GaN in F4̄3m, #216, substitutional Si impurity at the Ga site (Si_Ga), at the defect's most favorable μ limit by ML-r2SCAN with HSE06 band edges (remark: further charges may be stable) → energy of defect formation with the Fermi level at the gap centre -0.6 eV
YPSe₃S in P1̄, #2, substitutional F impurity at the Se site (F_Se), at the defect's most favorable μ limit by ML-r2SCAN+rVV10 with HSE06 band edges (remark: further charges may be stable) → energy of defect formation with the Fermi level at the gap centre 1.3 eV
AgCrZrS4 in Imma, P on S's site by an ML model of the study of a defect (r2SCAN+rVV10, against HSE06's band edges) (remark: further charges may be stable) → formation energy of the defect with the Fermi level at mid-gap, under growth conditions that favour it 1.7 eV
GaAl₃O₆ in R3̄, #148, substitutional B impurity at the Al site (B_Al), at the defect's most favorable μ limit by ML-r2SCAN with HSE06 band edges (remark: further charges may be stable) → energy of defect formation with the Fermi level at the gap centre 2.4 eV